rhombohedral Ca2Pd6GaIn [R-3] by ML-DFT (r2SCAN) → average imaginary part of the interband relative permittivity (800–2500 nm) 32
BaGe2Sb2 [Cmm2] by ML-r2SCAN+rVV10 → solar absorptance of an opaque sample 50 %
AgAuF4 [I4/mcm], at 300 K by ML-DFT (r2SCAN) → isochoric volumetric heat capacity 2.5 MJ/(m³ K)
Ca3Y3CoO8 [Cmcm] by ML-DFT (r2SCAN) → gap to the next-higher conduction band 0.1 eV
Ba9Nb7F53 [P1], at 300 K by ML-DFT (r2SCAN) → frequency at 50% cumulative lattice thermal conductivity 31 cm-1
hexagonal SrNpV [P-6m2] by ML-DFT (r2SCAN) → calculated density 6.9 g/cm^3
tetragonal Ba4Ge2Se5 [I4/mmm] by ML-r2SCAN+rVV10 → total density of states (TDOS) at EF 0.19 per eV per atom
rhombohedral KPrTe2(0001) on a hexagonal molybdenum ditelluride (0001) substrate, coincidence cell 2 by ML-r2SCAN+rVV10 → interface dipole Δ -1.6 eV